These calculated values have been blurred a little, so none is exact

monoclinic zirconia [P21/c], Fe hopping between interstitial positions, net charge 0, unpaired electrons: 2 | approximate DFT (r2SCAN) | migration energy in the (1 0 0) plane: 2.01 eV
zircon-type ZrSiO4 [I41/amd], Cr hopping between interstitial positions, triply positive, unpaired electrons: 3 | approximate DFT (r2SCAN) | migration barrier E_m in the [0 0 1] direction: 1.54 eV
zinc blende boron nitride [F-43m], In hopping between interstitial positions, triply positive | approximate DFT (r2SCAN) (remark: In r2SCAN a form with the displaced host atom further from the guest, or the host further rearranged, lies up to 0.3 eV below the lowest compact form) | 3D migration barrier: 4.63 eV